Surrogate-model predictions

## niobium digermanide (0001)/PdCu₃(111) interface
surrogate r²SCAN+rVV10 results
work of separation: 3.34 J/m²

## tetragonal molybdenum dioxide (001)/YNi₂(110) interface
surrogate r²SCAN+rVV10 results
work of separation: 2.85 J/m²

## PrMg₂(110)/cubic cadmium sulfide (110) interface
surrogate r²SCAN+rVV10 results
remark: this method failed a lab check: work of separation
work of separation: 2 J/m²

## silicon(100)/Bi₂Al₄O₉(010) interface
surrogate r²SCAN+rVV10 results
work of separation: 1.41 J/m²

## HfMo₂(110)/sodium(110) interface
surrogate r²SCAN+rVV10 results
work of separation: 1.41 J/m²

## niobium-germanium(100)/Ti₅Te₄(110) interface
surrogate r²SCAN+rVV10 results
work of separation: 1.79 J/m²

## Pm-3m HfIr3(111) on Fm-3m Al(110)
surrogate r²SCAN+rVV10 results
work of separation: 4.03 J/m²

## P63/mmc AlTi4N3(0001) on P6/mmm ZrB2(10-11)
surrogate r²SCAN+rVV10 results
work of separation: 4.14 J/m²